Values estimated by a neural network for real and hypothetical materials.

compound  space group  case  functional  remark  result
zirconium  #191  dilute limit of Nb doping  ML-r2SCAN meta-GGA  -  heat of solution from its element 0.63 eV
Ta8Co8Si7Sn  #194  (0001) facet  ML-r2SCAN meta-GGA  -  surface energy 2.39 J/m2
In0.875Ga0.125As/In0.6875Al0.3125As on GaSb(001)  -  -  ML-HSE06 + spin-orbit coupling  this method failed a lab check  electron barrier from the first layer into the second 0.40 eV
Zn3InAlO6  R3m  -  ML-r2SCAN meta-GGA  -  electronic permittivity 3.90
film of ZrRu on 6H-SiC (000-1)  -  -  ML-r2SCAN with HSE06 band edges  this method failed a lab check  electron barrier 1.60 eV
Ta2Se contact to ML MoS2  -  -  ML-r2SCAN+rVV10 with HSE06 band edges  this method failed a lab check  electron barrier 0.15 eV
β-Al0.25In0.25Ga1.5O3/β-AlGaO3 heterostructure (substrate: β-AlGaO3(010))  -  -  an ML model of a dielectric-dependent hybrid + spin-orbit coupling  this method failed a lab check  hole barrier from the first layer into the second 0.08 eV
PtZrO4  P-1  O migration by the vacancy mechanism, charge: -2, path: the easiest  ML-HSE06 on a learned potential's paths  -  migration barrier 1.25 eV
CsMo4S8  #166  -  ML-r2SCAN meta-GGA  -  bulk modulus 29.6 GPa
Be4AlC3  #194  (0001) facet  ML-r2SCAN meta-GGA  -  adsorption energy of S by r2SCAN -1.76 eV
film of TaPt3 on 3C-SiC (001)  -  -  ML-r2SCAN meta-GGA  -  interface energy 1.19 J/m²
Ba3NbCrO11  #121  -  ML-r2SCAN meta-GGA  -  electronic permittivity by r2SCAN 3.58
Ba3Sr5Ca2Au20  #123  -  ML-r2SCAN meta-GGA  -  shear modulus 19.3 GPa
Sm2IrCu  #11  (100) facet  ML-r2SCAN meta-GGA  -  work function 2.69 eV
amorphous Si19S74Se7  -  -  ML-r2SCAN with HSE06's shift  a learned potential made the glass; this method failed a lab check  estimated Tauc gap 2.46 eV